Q: What does ML-DFT-r2SCAN give for orthorhombic RaSr3V8O24 (space group C222_1)?
A: The κL (avg., isotopically pure, 300 K, r2SCAN-BTE) is 0.92 W/(m·K).

Q: What does ML-r²SCAN+rVV10 give for triclinic Ag2InSbSe5 (space group P1) (T = 300 K)?
A: The κL (isotopically pure) is 0.47 W/(m·K).

Q: What does ML-r²SCAN+rVV10 give for orthorhombic Ag3NbSe2S2 (space group Cmm2) (T = 300 K)?
A: The κL (isotopically pure) is 1.79 W/(m·K).

Task: estimate the ML-DFT-r2SCAN result for triclinic YGa31O48 (space group P1) (temperature: 300).
Answer: κL (avg., isotopically pure, 300 K, r2SCAN-BTE) 8.7 W/(m·K)

Q: What does ML-DFT-r2SCAN give for hexagonal Sr3V2O3Cl4 (space group P6_3) (T = 300 K)?
A: The κL (isotopically pure) is 1.31 W/(m·K).

Q: What does ML-r²SCAN+rVV10 give for Be4Te3Se (space group P-43m)?
A: The κL (avg., isotopically pure, 300 K, r2SCAN-BTE) is 65 W/(m·K).

Task: estimate the ML-r²SCAN+rVV10 result for tetragonal GaAgGeTe2Se2 (space group I-4) (T = 300 K).
Answer: κL (isotopically pure) 1.62 W/(m·K)

Q: What does ML-r²SCAN+U give for tetragonal Mg3TaO5 (space group P4/mnc) (T = 300 K)?
A: The κL (isotopically pure) is 5.2 W/(m·K).

Task: estimate the ML-r²SCAN+rVV10 result for monoclinic Li3Al5Zn7Te12Se4 (space group P2_1).
Answer: κL (avg., isotopically pure, 300 K, r2SCAN-BTE) 4.6 W/(m·K)

Task: estimate the ML-DFT-r2SCAN result for rhombohedral Al31VO48 (space group R3) (T = 300 K).
Answer: κL (isotopically pure) 18.1 W/(m·K)

Task: estimate the ML-DFT-r2SCAN result for trigonal AgH33C31N14 (space group P-31m) (temperature: 300).
Answer: κL (avg., isotopically pure, 300 K, r2SCAN-BTE) 1.03 W/(m·K)

Task: estimate the ML-DFT-r2SCAN result for monoclinic K18BiP5 (space group Cm).
Answer: κL (avg., isotopically pure, 300 K, r2SCAN-BTE) 0.42 W/(m·K)